# Approximate values from a learned model

- junction between Al0.0625Ga0.9375As0.625P0.375 and AlP, (001) orientation, at the in-plane lattice constant of In0.5Al0.5P: ML-HSE06 + SOC (remark: this method failed a lab check) hole barrier from the first layer into the second 0.76 eV
- In0.1875Ga0.8125As0.625P0.375/In0.625Ga0.375P on Al0.4375Ga0.5625P(001): ML-HSE06 + SOC (remark: this method failed a lab check) hole barrier from the first layer into the second 0.30 eV
- junction between In0.125Ga0.875As0.125Sb0.875 and AlSb, (001) orientation, at the in-plane lattice constant of GaAs: ML-HSE06 + SOC (remark: this method failed a lab check) hole barrier from the first layer into the second 0.42 eV
- junction between HgMgTe (6.25% Hg) and MgTe, (001) orientation, at the in-plane lattice constant of CdTe: ML-HSE06 + SOC (remark: this method failed a lab check) hole barrier from the first layer into the second 0.09 eV
- junction between SiGe (68.75% Ge) and SiGe (90.625% Ge), (110) orientation, at the in-plane lattice constant of GaAs: ML-HSE06 + SOC (remark: this method failed a lab check) hole barrier from the first layer into the second -0.15 eV
- junction between GaSb and InAlSb (12.5% In), (001) orientation, at the in-plane lattice constant of InP: ML-HSE06 + SOC (remark: this method failed a lab check) hole barrier from the first layer into the second 0.36 eV
- junction between InP and In0.875Al0.125As0.1875P0.8125, (001) orientation, at the in-plane lattice constant of In0.9375Ga0.0625P: ML-HSE06 + SOC (remark: this method failed a lab check) hole barrier from the first layer into the second -0.04 eV
- Zn0.5625Cd0.4375S0.75Te0.25/Si0.71875Ge0.28125 on GaAs(110): ML-HSE06 + SOC (remark: this method failed a lab check) hole barrier from the first layer into the second -0.81 eV